Machine-learning estimates, not calculations

HfO2 in Pca2_1, complex of a Mo-for-Hf substitution and an interstitial Ni atom (Mo_Hf–Ni_i)
functional: surrogate HSE06
remark: shallow levels aren't counted
(+2/+1) level relative to the valence band maximum: 2.95 eV